Formula	Space group	System	Method	Surface energy per unit area [J m⁻²]
(010)-oriented As3HSe6O2 surface	P2_1/c	-	ML-r2SCAN meta-GGA	0.13
NaCa4Mg2ScS8	C2/m	(101) surface	ML-r2SCAN meta-GGA	0.49